A fitted model's guesses for real and hypothetical materials (not calculations):

## Ge4SbP2 (R-3m)
ML-r²SCAN+rVV10 results
plasma energy ħω_p: 2.94 eV

## Ca2ZrNi5Ge7 (P-1)
ML-r²SCAN results
plasma energy ħω_p: 3.16 eV

## Rb3NaCa2F9 (R3m)
ML-r²SCAN results
plasma energy ħω_p: 0.40 eV

## LaCuGa3 (Cm)
ML-r²SCAN results
plasma energy ħω_p: 4.13 eV

## Cr40B12Te3S (Pm)
ML-r²SCAN results
plasma energy ħω_p: 1.13 eV

## Ca4Ga6Si3C4 (I-42m)
ML-r²SCAN results
plasma energy ħω_p: 3.11 eV

## GdPd2Ge (Pm)
ML-r²SCAN results
plasma energy ħω_p: 2.77 eV

## ZrAg2Sn4BiSb2 (R-3m)
ML-r²SCAN+rVV10 results
plasma energy ħω_p: 4.38 eV

## Sc5Rh2 (C2/c)
ML-r²SCAN results
plasma energy ħω_p: 1.77 eV

## Y3Sc2Zn3 (Immm)
ML-r²SCAN results
plasma energy ħω_p: 2.82 eV

## Na2ZrTiO6 (Fm-3m)
ML-r²SCAN, from the Fermi surface results
⟨ωp⟩: 2.90 eV

## Lu6As2Te3Se (C2/m)
ML-r²SCAN results
plasma energy ħω_p: 3.33 eV